Estimates from a network trained on simulations for known or invented materials (not first-principles results)

melt-quenched amorphous Al₁₇.₆Ge₁₄.₆Mg₆.₁O₆₁.₇; an ML model of a learned potential; specific mass: 3.28 g cm⁻³
HfO₂ with a Cd₃Ga metal gate; ML-r2SCAN (remark: a learned potential made the glass; this method failed a lab check); WF_eff: 3.82 eV
intermetallic Y₁₂Mg₅Zn₂Rh₄ (space group Cm, monoclinic), (021) slab; ML-r2SCAN; surface energy γ: 1.07 J/m^2
BeSiSbP (space group Cmc21), Nb on Si's site, in the growth that favours it most; ML-r2SCAN with HSE06 band edges (remark: further charges may be stable); defect formation energy at mid-gap: 2.89 eV
HfO₂ with a Zn₃Mo metal gate; ML-r2SCAN (remark: a learned potential made the glass); work of separation with slabs frozen at the interface geometry: 1.09 J/m^2
intermetallic PaIn (space group P-6m2, hexagonal); ML-r2SCAN; unscreened plasma frequency: 3.53 eV
La₂Fe₂C₃ (lanthanum iron carbide) (space group C2/m, monoclinic), (100) slab; ML-r2SCAN; WF: 2.51 eV
junction between β-AlGaO₃ and β-AlₓIn₁₋ₓGaO₃ (x = 0.5) (substrate: β-Al₀.₅Ga₁.₅O₃(001)); an ML model of a dielectric-dependent hybrid+SOC (remark: this method failed a lab check); barrier height for electrons going from β-AlGaO₃ to β-Al₀.₅In₀.₅GaO₃: -1.02 eV
fcc Cu, dilute Sc dopant; ML-r2SCAN; enthalpy of dissolution of the solute from its elemental form: 0.03 eV
tetragonal CuAu (110) on cubic ScPtSb (100); ML-r2SCAN+rVV10 with HSE06 band edges (remark: this method failed a lab check); Φ_Bn: 0.86 eV
intermetallic Mg₃Ag₄Al₂ (space group C2/m, monoclinic); ML-r2SCAN; unscreened plasma frequency: 6.26 eV
HfZr₆N₃ (hafnium zirconium nitride) (space group P2₁/m, monoclinic), (001) slab; ML-r2SCAN; surface energy γ: 1.96 J/m^2
ML arsenene/CoSi₂ (111) interface; ML-r2SCAN+rVV10; unrelaxed interfacial cleavage energy: 0.79 J/m^2
In0.8125Ga0.1875As/CdS0.8125Te0.1875 on InP(001); ML-HSE06+SOC (remark: this method failed a lab check); barrier height for holes going from In₀.₈₁₂₅Ga₀.₁₈₇₅As to CdS₀.₈₁₂₅Te₀.₁₈₇₅: 0.84 eV
Ti4BC2 (space group Cmcm), neutral B vacancy, B-rich; ML-r2SCAN; energy of formation: 2.05 eV
SrFeC (space group I4/mmm); ML-r2SCAN, quasi-harmonic to first order; α_V/3 at 300 K (r2SCAN): 9.9 10⁻⁶/K